We used a machine-learned model to estimate what the named method would give for every value below; these are not calculations or measurements. Some random noise has been added.

If you need the defect-pair binding energy for the Ga vacancy paired with the Fe-on-Ga substitution at nearest-neighbour distance in In0.5Ga0.5As, with In and Ga in alternate (001) planes (the real alloy is mostly random) (remark: all defects neutral), estimated HSE06 gives 0.70 eV.
This section concerns the first-neighbour pair formed by the H-on-N substitution and a single Mo interstitial in wurtzite GaN (remark: all defects neutral), whose binding energy in estimated HSE06 is 3.92 eV.
For the pairwise binding energy for the Te-on-S substitution immediately neighbouring O at a site normally held by S in bulk 2H-WS2 (remark: all defects neutral), the estimated HSE06 value is -0.10 eV.
Turning to the Rh(001)/zircon-type ScPO4(100) junction incorporating Mg impurities at 1.2e15 cm⁻² (remark: not checked against measurements), the estimated r2SCAN work of separation (relaxed, with the impurity staying on whichever surface gives the lower energy) amounts to about 0.6 J/m2.
With exchange and correlation described by estimated HSE06, the pairing energy (isolated neutral defects minus neutral pair, positive if bound) for Br on the O sublattice adjacent to one Mn atom in place of a host Mg atom in rock-salt MgO is about 1.8 eV.
If estimated r2SCAN is used for the ScNi/Si(001) heterointerface hosting substitutional Ga on the Si site (remark: an idealized interface), the resulting segregation energy (dopant energy at the best interface site minus that inside the semiconductor) is -1.20 eV.
Question: For Ge (Fd-3m) containing one Cr atom in an interstitial position attached to a vacant site bordered by one Si in substitutional positions (remark: all defects neutral), what is the interstitial trapping energy in estimated HSE06? Answer: 3.8 eV.
Going by estimated r2SCAN, the interface segregation energy (referenced to the dopant inside the semiconductor, negative if the best interface site attracts it) for Re (hcp) on Si(110) with S at an interstitial site at the interface (remark: an idealized interface) should be about -1.9 eV.
Turning to the first-neighbour pair formed by a single Sc atom replacing Zr and one vanadium atom in place of a host Si atom in zircon, ZrSiO4 (remark: all defects neutral), the estimated HSE06 pairwise binding energy amounts to about 5.2 eV.
[estimated r2SCAN] The minimum segregation energy (interface minus semiconductor interior, at the most favourable site) for an interface between Os and Ge(001) containing the Ag_i defect (remark: an idealized interface) is -1.90 eV.
The estimated r2SCAN functional places the segregation energy (best interface site versus semiconductor bulk, negative values favour pile-up) for an interstitial Ag atom at the interface between ZrSi and Si(110) (remark: an idealized interface) at about -1.6 eV.
This section concerns the La(111)/Ti2N(101) (anti-rutile structure) junction incorporating Cl at an areal density of 13.2 nm^-2 (remark: not checked against measurements), whose impurity-modified work of separation in estimated r2SCAN is 0.89 J/m².
